Formula & Space group & Functional & Remark & Result \\
\hline
gallium phosphide/Al2Be2O5 interface & - & ML-r2SCAN with hybrid band edges & a learned potential made the glass; this method failed a lab check & electron barrier 2.24 eV \\
PbP4O8 & C2/m & ML-HSE06 & - & energy of formation -1.75 eV/atom \\
Zr2Tl2As2PtSe3S7 & P212121 & ML-r2SCAN and r2SCAN+rVV10 & - & electronic permittivity 7.71 \\
Ti2NbMo & Cmcm & ML-r2SCAN & - & predicted band gap 0.00 eV \\
La3MgGa3 & P-6m2 & ML-r2SCAN & - & shear modulus 29.0 GPa \\
La2NHTe & I-4m2 & ML-r2SCAN, averaged at 300 K, over all directions & - & mean hole mass 0.90 mₑ \\
ScAuSb & P-42_1m & ML-r2SCAN+rVV10 & - & shear modulus 33.6 GPa \\
zircon-type zirconium silicate (110) on a cubic gallium arsenide (100) substrate & - & ML-r2SCAN+rVV10 & this method failed a lab check & work of separation 0.54 J/m² \\
RhFe2BC & Cmcm & ML-r2SCAN & - & plasma frequency 2.71 eV \\
a-Nb2O5-TiO2-WO3-ZrO2 (24.3 mol% TiO2, 24.3 mol% WO3 and 16.2 mol% ZrO2, balance Nb2O5) & - & ML-r2SCAN+rVV10 & a learned potential made the glass & density 4.56 g/cm³ \\
La5AgAu4 (113) & P4/mmm & ML-r2SCAN & - & surface energy 0.87 J/m2 \\
TiTl–hafnium oxide interface & - & ML-r2SCAN & a learned potential made the glass; this method failed a lab check & effective work function 3.69 eV \\